Estimates for ideal, clean interfaces

formula & functional & remark & work of interfacial separation [J m-2] \\
\hline
cubic niobium nitride (100) on top of ruthenium diantimonide (010) & ML-r²SCAN+rVV10 & this method failed a lab check: work of separation & 1.5 \\
tin monosulfide (100) on top of MgAl$_2$Se$_4$ (0001) & ML-r²SCAN+rVV10 & - & 0.3 \\
Pnma Fe3C(010) on Pnma NiGe(001) & ML-r²SCAN+rVV10 & - & 3.3 \\
Fd-3m LaNi2(100) on Fm-3m ScS(100) & ML-r²SCAN+rVV10 & - & 1.8 \\